Estimates, from a fitted model

# ML-estimated bandgap [eV]; ML-estimated room-temperature thermal conductivity [W/(m K)]
BaGa$_{0.08}$Cu$_{3.92}$S$_3$: 1.6 0.73
Ga$_2$S$_4$Ti: 1.1 2.3
Tl$_{3.92}$Cs$_{0.08}$V$_2$O$_7$: 2.5 1.1
BiBr$_6$Ga: 2.7 0.47
KNdCdTe3: 1.8 0.8
NbI$_2$Se$_{0.8}$O$_{0.2}$: 0.8 1.0
I-43d Tb4.97Al0.03AgS8: 2.4 1.4
Br$_6$Cs$_2$Se: 2.2 0.50
Os$_2$Se$_3$Sn$_3$: 0.42 2.8
Ba$_2$K$_{0.28}$Na$_{0.72}$Cu$_3$S$_5$: 0.53 0.68
Dy(InTe2)3: 0.74 0.59
CsGa$_3$Se$_6$Ti$_2$: 1.1 1.3
GaSb$_{0.82}$As$_{0.18}$: 0.64 10
Ba$_3$BrInO$_4$: 3.7 1.5
CeFeS$_3$: 0.71 2.0
Li$_{0.1}$CaDyCu$_{0.9}$S$_3$ (#63): 2.5 1.6
BCeSe$_3$: 1.9 1.4
GeLu$_2$Na$_2$S$_6$: 3.1 1.4
BiLiOTe: 0.70 1.2
OSW: 1.9 37
Cs$_{0.8}$Rb$_{0.2}$F: 9.6 0.65
KDy$_{0.99}$Nd$_{0.01}$Se$_2$: 3.1 2.6
BaAl2B2Se7: 3.0 0.9
BaBr$_2$·H$_2$O: 5.9 0.9